{"formula": "CI", "sg": "Fm-3m", "case": "Sn on C's site, in the growth that favours it most", "xc": "ML-r2SCAN+rVV10 with HSE06 band edges", "remark": "further charges may be stable", "charge-state 0 formation energy (EF at the VB maximum) [eV]": 1.77}
{"formula": "Pr₂₄Mg₇Ti", "sg": "#82", "xc": "ML-r²SCAN", "density of states at the Fermi energy [per eV per atom]": 1.08}
{"formula": "In₂₄B₈Sb₄As₇P₂₁", "sg": "#29", "xc": "ML-r²SCAN", "total infrared absorption intensity [km/mol]": 6428}
{"formula": "ScMnAl", "sg": "Imma", "xc": "ML-r²SCAN", "electrical resistivity times electron mean free path (ρ·λ) for transport along the best axis [×10⁻¹⁶ Ω m²]": 12.5}